According to an ML model of a dielectric-dependent hybrid with spin–orbit coupling, the β-Ga$_{1.75}$In$_{0.25}$O$_3$/β-Ga$_{1.25}$Al$_{0.75}$O$_3$ heterojunction (substrate: β-Al$_{0.75}$In$_{0.5}$Ga$_{0.75}$O$_3$(001)) (remark: this method failed a lab check) has a valence band discontinuity ΔE$_v$ (positive if higher in β-In$_{0.25}$Ga$_{1.75}$O$_3$) of 0.00 eV.